Task: estimate the ML-r2SCAN+rVV10 result for CaBe$_{2}$Te$_{2}$ (R$\bar{3}$m).
Answer: formation energy from the elements -0.66 eV per atom

Task: estimate the ML-HSE06 result for $\mathrm{Cl_{O}}$ in Ca$_{2}$(Se$_{2}$O$_{5}$)(SeO$_{3}$) (P$\bar{1}$) (remark: further charges may be stable).
Answer: acceptor ionization energy (0/-1) 2.95 eV

Q: What does ML-DD-RSH-CAM give for $\mathrm{Nb_{Ti}}$ in Y$_{2}$TiO$_{5}$ (Pnma) (remark: further charges may be stable)?
A: The ε(+1/0) − E$_{v}$ is 5.07 eV.

Task: estimate the ML-r²SCAN result for LaZr on amorphous HfO2 (remark: a learned potential made the glass).
Answer: unrelaxed work of separation 3.02 J/m^2

Q: What does ML-r2SCAN+rVV10 give for BiMg$_{2}$CdTe$_{2}$(01$\bar{1}$1) surface (P3m1)?
A: The surface formation energy is 0.41 J/m^2.

Q: What does an ML model of the study of adsorption in HSE06+D4 (starting from r2SCAN's structures) give for NaLi$_{3}$Mn$_{2}$Fe$_{2}$N$_{4}$(11$\bar{1}$) surface (Pm)?
A: The E$_{ads}$ of OH (HSE06+D4) is -1.27 eV.

Q: What does ML-DD-RSH-CAM give for $\mathrm{Va_{Sb}}$ in Mg$_{5}$ZnSb$_{4}$ (I2$_{1}$2$_{1}$2$_{1}$) (remark: further charges may be stable)?
A: The ε(+1/0) − E$_{v}$ is 0.92 eV.

Task: estimate the ML-r2SCAN+rVV10 with HSE06 band edges result for indium (101) on magnesium gallate (001).
Answer: E$_{c}$ − E$_{F}$ at the interface 1.15 eV

Task: estimate the ML-r²SCAN result for Sn$_{5}$SiSb$_{3}$(11$\bar{2}$0) surface (P6$_{3}$/mcm).
Answer: work function φ 4.26 eV

Q: What does ML-r²SCAN give for YZnAl (Pnma)?
A: The formation energy from the elements is -0.52 eV per atom.

Task: estimate the ML-r²SCAN result for amorphous 85.7SiO$_{2}$-7.4Y$_{2}$O$_{3}$-6.9La$_{2}$O$_{3}$ (mol%) (remark: a learned potential made the glass).
Answer: energy of formation per atom -3.12 eV per atom

Q: What does ML-r²SCAN give for Ti4SiZn (C2/m)?
A: The estimated energy gap is 0.00 eV.

Q: What does ML-r2SCAN+rVV10 with HSE06 band edges give for tetragonal tin dioxide (110) covered by cubic Sc$_{4}$C$_{3}$ (100)?
A: The valence band offset (film relative to the substrate) is 3.67 eV.

Task: estimate the ML-r2SCAN+rVV10 result for rhodium (001) on tantalum disilicide (11$\bar{2}$1) (remark: this method failed a lab check).
Answer: work of interfacial separation per unit area 5.34 J/m^2

Task: estimate the ML model of the study of adsorption in HSE06 (starting from r2SCAN's structures) result for the (10-12) surface of HfTaCo4 (P6/mmm).
Answer: energy of chlorine adsorption with the Heyd–Scuseria–Ernzerhof (HSE06) functional -2.23 eV

Task: estimate the ML-r²SCAN result for AuCdIn$_{2}$ (P4/mmm).
Answer: formation energy from the elements -0.07 eV per atom